rhombohedral YIr4ZnGa2 (R-3m) by ML-r²SCAN → interband ε2 (0.5 eV) 33.2
tetragonal ZrAuGe2 (P4/mmm) by ML-r²SCAN → interband ε2 (0.5 eV) 69
monoclinic Sr3IrGa3 (C2/m) by ML-r²SCAN → interband ε2 (0.5 eV) 53
ZrTiTe2Bi2 (P-1) by ML-r²SCAN → interband ε2 (0.5 eV) 34.8
Ir3ZnN2 (P63/mmc) by ML-r²SCAN → interband ε2 (0.5 eV) 58
tetragonal BaAg2Co2 (P4/nmm) by ML-r2SCAN+rVV10 → interband ε2 (0.5 eV) 42.6
Y3Ga3Al2 (Cmcm) by ML-r²SCAN → interband ε2 (0.5 eV) 58
orthorhombic MgCu5Al6 (Cmmm) by ML-r²SCAN → interband ε2 (0.5 eV) 80
tetragonal Sr2IrRhN (P4/mmm) by ML-r²SCAN → interband ε2 (0.5 eV) 24.6
monoclinic Ca2Zr2Si2Pd3Pt3 (C2/m) by ML-r²SCAN → interband ε2 (0.5 eV) 52
orthorhombic Zn6Au5Ge (Immm) by ML-r²SCAN → interband ε2 (0.5 eV) 136
monoclinic Sr2ZnGa4RuAu2 (Cm) by ML-r²SCAN → interband ε2 (0.5 eV) 65